However they are worded, all statements below give machine-learned estimates of the named method's results, not calculations or measurements. Some random noise has been added.

With surrogate HSE06, the pairing energy (isolated neutral defects minus neutral pair, positive if bound) for one C atom in an interstitial position adjacent to a single Re atom replacing Ga in GaSb (F-43m) is 3.2 eV.
For the Au-on-Ca substitution and an interstitial Cl atom side by side in CaF2 (Fm-3m), the surrogate HSE06 neutral complex binding energy is about 2.54 eV.
Within surrogate HSE06, the neutral complex binding energy for SiGe containing a single Li interstitial and an interstitial O atom as nearest neighbours comes to 0.88 eV.
Note that the surrogate r2SCAN interface segregation energy (referenced to the dopant inside the semiconductor, negative if the best interface site attracts it) for NiP3 on Si(110) with the Hf interstitial at the interface (remark: an idealized interface) is about -2.9 eV.
The surrogate HSE06 prediction for the pair binding energy (neutral charge states, negative if unbound) of Si3N4 (P63/m) in which a vacancy left by a missing Si atom has captured one Fe atom in an interstitial position is 9.3 eV.
Note that the surrogate HSE06 trapping energy (energy released when the neutral cluster binds one more neutral interstitial) for one O atom in an interstitial position attached to a cluster of two As substituted next to a vacancy in germanium is 2.0 eV.
Question: For a pair of adjacent defects in SiGe, ordered as zinc blende (the real alloy is random) comprising one Ba atom in place of a host Si atom and P substituting for Ge, what is the pair binding strength (energy by which the neutral pair lies below its separate neutral constituents) in surrogate HSE06? Answer: about 1.84 eV.
The surrogate HSE06 functional places the neutral binding energy (referenced to the two isolated neutral defects, positive if pairing is favoured) for Ga substituting for Cu immediately neighbouring the S_i defect in Cu2O at about 2.4 eV.
